Please note that all values here are machine-learned estimates of the indicated method's results, not actual calculations or measurements. Some random noise has been added.

Turning to Pd<sub>2</sub>Si(10-11) (Fe2P structure) coated with CuZn(110), with Cl at an areal density of 11.7 nm^-2 at the boundary (remark: this method has passed no lab check, and failed one on pairs that react), the estimated r²SCAN+rVV10 relaxed work of separation (impurity left on the energetically preferred surface) amounts to about 0.9 J/m2.
Note that the estimated r²SCAN+rVV10 relaxed interfacial work of separation for Tl(0001) deposited over Ti at an areal density of 6.9 nm^-2 on MgF<sub>2</sub>(101) (rutile structure) (remark: this method failed a lab check: a work of adhesion's change between two substrates) is 0.58 J/m2.
The table lists the estimated r2SCAN interfacial work of separation for CuAu(101) on TiSi(210) (FeB structure) with 9.6 S atoms per square nanometre between them (remark: not checked against measurements) as 0.5 J/m2.
Entry for a layer of Pd(001) on a substrate of BaO-terminated BaTiO<sub>3</sub>(001) (cubic perovskite structure) with H at a dose of 6.3e14 cm^-2 sandwiched between them (remark: this method failed a lab check: a work of adhesion's change between two substrates): estimated r²SCAN+rVV10 work of separation (relaxed, with the impurity staying on whichever surface gives the lower energy) = about 1.0 J/m2.
Based on estimated r2SCAN, the impurity-modified work of separation for SiO<sub>2</sub>(101) (α-cristobalite structure) covered first with B at a dose of 1.1e15 cm^-2 and then with Co(0001) (remark: not checked against measurements) is estimated at about 0.41 J/m2.
